InAs/In₀.₈₇₅Al₀.₁₂₅As₀.₅₆₂₅Sb₀.₄₃₇₅ heterojunction (substrate: GaSb(001)) by ML-HSE06+SOC (remark: this method failed a lab check) → valence band step from In₀.₈₇₅Al₀.₁₂₅As₀.₅₆₂₅Sb₀.₄₃₇₅ to InAs -0.36 eV
monolayer GeSe on Rh(111) by ML-r2SCAN+rVV10 with HSE06 band edges (remark: this method failed a lab check) → electron injection barrier 0.79 eV
LuY3O6 (space group C2), H on O's site, in the growth that favours it most by ML-r2SCAN with HSE06 band edges (remark: further charges may be stable) → formation energy (EF = Eg/2) 0.14 eV
Au₃PtBa₂ (space group Pmm2) by ML-r2SCAN → predicted energy gap 0.00 eV